These calculated values have been blurred a little, so none is exact

ferroelectric orthorhombic HfO2, F(O)-Si(Hf) | approximate HSE06 | ε(+/−) − E_v: 4.9 eV
monoclinic ZrO2 [P21/c], Al on Zr's site next to C on O's site | approximate HSE06 (remark: the host may rearrange around Al_Zr–C_O(+5); Al_Zr–C_O(+5) may not be converged) | ε(5+/3+) − E_v: 2.25 eV
c-Si, Au(Si)-Ge(Si) | approximate HSE06 | ε(0/−) − E_v: 0.39 eV
2H-WSe2 [P63/mmc], P(Se)-V(Se) | approximate HSE06 (remark: P_Se–v_Se(-2) has its parts in two layers) | ε(−/2−) − E_v: 1.76 eV
w-AlN, Ti(Al)-H(i) | approximate HSE06 | ε(0/−) − E_v: 3.46 eV
wurtzite BeO [P63mc], B on Be's site next to Li on Be's site | approximate HSE06 (remark: some electrons of B_Be–Li_Be(-4) may be the host's own; B_Be–Li_Be(-4) may not be converged; B_Be–Li_Be(-6) can rearrange into a lower defect; some electrons of B_Be–Li_Be(-6) may be the host's own; B_Be–Li_Be(-6) may not be converged) | ε(4−/6−) − E_v: 9.4 eV
monoclinic ordered Hf0.5Zr0.5O2 [Pc], C(O) defect, compositionally ordered alloy | approximate HSE06 (remark: the host may rearrange around C_O(+6); C_O(+6) may not be converged; the host may rearrange around C_O(+4)) | ε(6+/4+) − E_v: 2.45 eV
rhombohedral LaAlO3 [R-3c], N(O)-H(i) | approximate HSE06 | ε(5+/4+) − E_v: 0.18 eV
alpha-quartz SiO2 [P3221], Sn(Si)-Cu(i) | approximate HSE06 | ε(2+/+) − E_v: 1.29 eV
4H-SiC, P(C)-V(C) | approximate HSE06 | ε(+/−) − E_v: 2.23 eV